Machine-learning estimates, not calculations

Q: What does ML-predicted r2SCAN+rVV10 give for Ba₂ZnO₃(001) (C2/c) with an InGaAs₂(001) (P-4m2) [zincblende (100)] overlayer?
A: The work of separation per unit area is 1.2 J/m².

Task: estimate the ML-predicted r2SCAN+rVV10 result for Ag₂BaGeS₄(100) (I-42m) with a CrO₂(110) (P4₂/mnm) overlayer (remark: this method failed a lab check: work of separation).
Answer: work of separation per unit area 0.6 J/m²